Formula	Space group	Functional	Remark	Predicted smallest valence-to-conduction band separation at the same k-point [eV]
BaSn7Pd8F48	C2/c	ML-HSE06	-	3.02
ScGaAl2O6	Pna2_1	ML-HSE06	-	6.14
CuPtF6	P-1	ML-GW (G0W0@r2SCAN)	-	2.47
YAgTeS	P2_1	ML-r2SCAN+rVV10	-	1.24
Li2CuBr4	C2	ML-r2SCAN+U	-	1.05
SiSb2Te7As2	Pm	ML-r2SCAN+rVV10	-	0.50
CaYAgTe3	P2_1/m	ML-r2SCAN+rVV10	-	0.87
Ti3TeO4Br2	Amm2	ML-HSE06	-	1.66
Sb2(TeO6)(CrO4)2	R-3	ML-r²SCAN	-	2.47
Ta2Se3O6	P-1	ML-r2SCAN+rVV10	-	0.80
C6H4BrN3	P2_1/c	ML-HSE06	-	3.97
Ca3BaO4	Pmn2_1	ML-r²SCAN	-	3.43
C6H6BrNO2	P2_1/c	ML-r2SCAN+rVV10	-	2.64
DyBiSe3	R3m	ML-optB86b-vdW	4f levels left out	0.98
C15H13BrP2	P-1	ML-r2SCAN+rVV10	-	3.42
MnCo6Ge4O19	P2_1/m	ML-HSE06	-	2.80